# A fitted model's guesses (not first-principles results)

Formula  Space group  System  Method  Remark  Result
HfPdGa2  P4/mmm  (001) surface  ML-RPBE  -  adsorption energy of H by RPBE -0.03 eV
La5CoGe2  Pnma  -  ML-r2SCAN  -  plasma frequency 1.42 eV
a-Al₂O₃ with a Co₃Au metal gate, with 2 O/nm² at the interface  -  -  ML-r2SCAN  a learned potential made the glass  unrelaxed work of separation 1.52 J/m²
Cs₇CuPb₈  Pa3̄  -  ML-HSE06  -  estimated band gap 1.19 eV